Estimates for ideal, clean interfaces

Nb2C(100) grown on OsP2(001) by ML-estimated r2SCAN+rVV10 (remark: this method failed a lab check: work of separation) → ideal work of separation 4.56 J m⁻²
RuAl(110) grown on GdTaO4(001) by ML-estimated r2SCAN+rVV10 (remark: this method failed a lab check: work of separation) → ideal work of separation 1.29 J m⁻²
CuAl(11-2) grown on InGaSb2(100) [zincblende (110)] by ML-estimated r2SCAN+rVV10 (remark: this method failed a lab check: work of separation) → ideal work of separation 1.35 J m⁻²
WC(10-10) grown on WB(001) by ML-estimated r2SCAN+rVV10 → ideal work of separation 4.58 J m⁻²
ZrW2(100) grown on MoP(0001) by ML-estimated r2SCAN+rVV10 → ideal work of separation 5.24 J m⁻²
Ni(001)/OsO2(101) by ML-estimated r2SCAN+rVV10 (remark: this method has passed no lab check, and failed one on pairs that react) → ideal work of separation 3.11 J m⁻²
cubic CdS(110) grown on RuAl2(001) by ML-estimated r2SCAN+rVV10 → ideal work of separation 1.32 J m⁻²
Pbcn V2C(010) on F-43m BeS(110) by ML-estimated r2SCAN+rVV10 (remark: this method failed a lab check: work of separation) → ideal work of separation 2.37 J m⁻²
Fm-3m Na2Se(110) on F-43m SiGe(110) by ML-estimated r2SCAN+rVV10 → ideal work of separation 0.77 J m⁻²
SiGe(110) grown on BeTe(110) by ML-estimated r2SCAN+rVV10 → ideal work of separation 1.79 J m⁻²
La4Ti3O12(01-12) grown on Be2C(111) by ML-estimated r2SCAN+rVV10 → ideal work of separation 1.31 J m⁻²
TiGe2(111) grown on Si2N2O(110) by ML-estimated r2SCAN+rVV10 (remark: this method failed a lab check: work of separation) → ideal work of separation 1.42 J m⁻²